Surrogate-model predictions

carbon (C) (Fd-3m), pair made of a vanadium interstitial and a H interstitial
functional: ML-predicted HSE06
remark: shallow levels aren't counted
(2+/+) CTL above the VBM: 0.7 eV

Si, silicon self-interstitial adjacent to an interstitial vanadium atom
functional: ML-HSE06
binding energy (positive if they attract) (between neutral defects): 2.46 eV

hexagonal La2O3, gallium on the lanthanum site paired with a potassium interstitial
functional: surrogate HSE06
binding energy for E_F pinned at the conduction band's bottom: 0.52 eV

2H-WSe2 (P63/mmc), Re_W substitution next to a Li interstitial
functional: ML-HSE06
remark: shallow levels aren't counted
(+1/0) level measured from the valence band maximum: 0.91 eV

monoclinic ZrO2 (P21/c), nearest-neighbour pair of a single O interstitial and a single Cd atom replacing Zr
functional: surrogate HSE06
remark: shallow levels aren't counted
0/-2 thermodynamic level (from VBM): 1.63 eV

monoclinic HfO2, interstitial Cu atom with the Li interstitial as its nearest neighbour
functional: surrogate HSE06
remark: shallow levels aren't counted
depth of the +2/0 level below the CBM: 1.17 eV

zinc-blende GaSb, Si atom occupying a Sb site beside a Li atom occupying a Ga site
functional: surrogate HSE06
association energy for Li_Ga(-2) + Si_Sb(-1) + 2 h⁺ → Li_Ga–Si_Sb(-1): -0.09 eV

zinc-blende ZnSe (F-43m), Fe at an interstitial site and substitutional Se on the Zn site on neighbouring sites
functional: estimated HSE06
neutral binding energy: 0.96 eV

theta-Al2O3 (C2/m), C-on-O substitution adjacent to Si on the O sublattice
functional: surrogate HSE06
binding energy in the neutral charge state: 2.83 eV

zircon-type HfSiO4, complex of Zn on the Si site and an extra, interstitial F atom
functional: surrogate HSE06
binding energy (positive if they attract) (Zn_Si(-1) + F_i(-1) → Zn_Si–F_i(-2)): 0.59 eV

4H-SiC, C in place of one Si atom paired with a Pt atom occupying a C site
functional: ML-HSE06
binding energy of the complex formed via C_Si(0) + Pt_C(+1) → C_Si–Pt_C(+1): 2.36 eV

bixbyite In2O3, W(In) diffusing via V(In) in charge state -2
functional: ML-estimated HSE06
migration barrier: 3.23 eV

InP, mobile interstitial Y with charge +3, zinc-blende
functional: ML-r2SCAN
activation energy for migration: 1.78 eV

Y3Al5O12 (Ia-3d), Bi migration by the interstitial mechanism, garnet, charge +1
functional: estimated HSE06
migration barrier: 0.92 eV

beta-Ga2O3 (C2/m), Cd_Ga substitution paired with substitutional selenium on the oxygen sublattice
functional: surrogate HSE06
binding energy (positive if they attract) (Cd_Ga(+1) + Se_O(+2) → Cd_Ga–Se_O(+3)): 2.26 eV

h-BN, La on B's site next to Mg on B's site
functional: ML-estimated HSE06
binding energy (positive if they attract) (La_B(+1) + Mg_B(0) → La_B–Mg_B(+1)): 1.92 eV

zinc-blende SiGe, As on the Si sublattice and Cd at a site normally held by Ge side by side, an ordered alloy
functional: estimated HSE06
pair binding energy at total charge -1: 1.11 eV

CuAu-I ordered InGaAs2, 1NN complex of one Ca atom in place of a host In atom with a single C atom replacing As, an ordered alloy
functional: surrogate HSE06
remark: shallow levels aren't counted
transition level above valence band (-1/-2): 0.21 eV

crystalline InGaZnO4, with Ga and Zn ordered in rows, N on O's site next to Sb on Zn's site
functional: ML-estimated HSE06
stabilization energy of the pair in N_O(0) + Sb_Zn(+2) → N_O–Sb_Zn(+2): 1.78 eV

low quartz (SiO2), single Sr atom replacing Si with an extra H atom between lattice sites as its nearest neighbour
functional: ML-predicted HSE06
association energy for Sr_Si(-2) + H_i(-1) → Sr_Si–H_i(-3): -0.98 eV

zinc-blende AlAs, Be on Al's site next to Se on As's site
functional: ML-estimated HSE06
binding energy (positive if they attract) (Be_Al(-1) + Se_As(+1) → Be_Al–Se_As(0)): 0.6 eV

sinoite (Si2N2O), interstitial Co paired with C occupying one O site at nearest-neighbour distance
functional: estimated HSE06
complex binding energy for total charge +1: 1.47 eV

cubic Sc2O3, first-neighbour pair formed by substitutional Zn on the Sc site and an empty Sc lattice site
functional: ML-HSE06
binding energy of the complex formed via Zn_Sc(-1) + v_Sc(-1) → Zn_Sc–v_Sc(-2): 0.51 eV

HfZrO4 (Pc), Sb on Hf's site next to Si on Zr's site, an ordered alloy
functional: ML-HSE06
binding energy (positive if they attract) (Sb_Hf(-1) + Si_Zr(0) → Sb_Hf–Si_Zr(-1)): 0.48 eV